Estimated by a model fitted to DFT

ML-predicted r²SCAN+rVV10 run on VTc(100) (Pm3̄m) on MnAl(001) (P4/mmm) finished: work of separation = 4.88 J/m²
ML-predicted r²SCAN+rVV10 run on Nb₃Se₄(101̄0) (P6₃/m) on MoSi₂(001) (I4/mmm) finished: work of separation = 1.9 J/m²
ML-predicted r²SCAN+rVV10 run on Fd-3m LaPt2(111) on Imma BaAg2(011) finished: work of separation = 1.41 J/m²
ML-predicted r²SCAN+rVV10 run on P6/mmm YbSi2(10-11) on Cmc21 Rb2S3(100) (remark: this method failed a lab check: work of separation) finished: work of separation = 0.94 J/m²